Machine-learning estimates for real and hypothetical materials (not simulated directly)

ML-r2SCAN run on Ti₂Co₂In (P1̄, triclinic) finished: ħω_p = 2.09 eV
ML-r2SCAN run on Mg₂MnPd₃As₄ (P4̄m2, tetragonal) finished: ħω_p = 3.30 eV